1. NaP in P2_12_12_1, No. 19, Ca-on-Na substitution (Ca_Na): an ML model of the study of a defect (r2SCAN+rVV10, against HSE06's band edges) (remark: further charges may be stable) defect formation energy E_f (E_F at midgap, most favorable chemical potentials) 0.66 eV
2. bismuth oxyiodide monolayer/tin (101): ML-r2SCAN+rVV10 with HSE06 band edges (remark: this method failed a lab check) Schottky barrier height for electrons -0.37 eV
3. Rb2La2CeS6 in C2/m, (20-1) surface: ML-r2SCAN+rVV10 ionization energy 4.78 eV
4. ScCoS in P213, neutral Sc vacancy, Sc-rich: ML-r2SCAN+rVV10 E_f 3.42 eV